Approximate values from a learned model.

When CaRh2Sn in Pmmn is calculated with ML-r²SCAN, the predicted band gap is 0.00 eV.
When La₈Ru₃Ge in Cm, No. 8 is calculated with ML-r²SCAN, the predicted band gap is 0.00 eV.
When Rb₂TaZnSbO₇ in I4/mmm, No. 139 is calculated with ML-r²SCAN, the predicted band gap is 2.47 eV.
We ran ML-r²SCAN on Rb₃SrCa₂F₉ in P-3m1, No. 164 and found that its predicted band gap is 7.22 eV.